LiCu4Cd10Ga5S20 (P2), O on Cd's site by an ML model of the study of a defect (r2SCAN, against HSE06's band edges) (remark: further charges may be stable) -> defect formation energy at mid-gap under the most favorable growth conditions 2.16 eV
ReB2/Si(111), with Pt segregated at the interface by ML-r2SCAN with HSE06 band edges (remark: this method failed a lab check) -> Schottky barrier height for electrons 0.58 eV
Cr3Cu21Sn2Au10 (Pmmm), (100) surface by an ML model of the study of adsorption in HSE06+D4 (starting from r2SCAN's structures) -> H adsorption energy (HSE06+D4) -0.42 eV
InAs/In0.25Al0.375Ga0.375As on InAs(001) by ML-HSE06 + SOC (remark: this method failed a lab check) -> E_c(second layer) - E_c(first layer) 0.50 eV
As4O3S3 (Cm), (40-1) surface by ML-r2SCAN+rVV10 -> specific surface energy 0.22 J m-2
TaW6Pt (P4/nmm), (001) surface by ML-DFT-r2SCAN -> ΔE_CH3* (r2SCAN) 0.25 eV
Sr2SO5 (I4mm) by ML-DFT-r2SCAN (remark: without LO-TO splitting) -> highest optical phonon frequency at Γ 1087 1/cm
amorphous In57Nb38Mg5 oxide by ML-r2SCAN with HSE06's shift (remark: a learned potential made the glass; this method failed a lab check) -> predicted Tauc band gap 3.79 eV